Predictions of a model fitted to DFT for possibly hypothetical materials (not simulated directly):

RbGd2AuSe4 (Cmcm), (010) surface, from the bulk band edges by ML-DFT-HSE06 -> EA 1.46 eV
Sr₂LaTaO₆ (P2₁/c), (111)-oriented surface, from the bulk band edges by ML-DFT-r2SCAN -> EA 1.63 eV
Ba3GeO5 (I4/mcm), (112) surface, from the bulk band edges by ML-DFT-HSE06 -> EA -1.35 eV
La₂CuMnO₆ (R3̄), (101̄4)-oriented surface, from the bulk band edges by ML-DFT-HSE06 -> EA 4.41 eV
Sm2SrO4 (C2/m), (311) surface, from the bulk band edges by ML-DFT-HSE06 (remark: 4f levels left out) -> EA 0.53 eV
CsReO₄ (P1̄), (011̄)-oriented surface, from the bulk band edges by ML-DFT-HSE06 -> EA 2.16 eV
Ca₂MgO₃ (C2/c), (101̄)-oriented surface, from the bulk band edges by ML-DFT-r2SCAN -> EA -0.21 eV
RbCeSe₂ (R3̄m), (011̄8)-oriented surface, from the bulk band edges by ML-r²SCAN+rVV10 -> EA 2.35 eV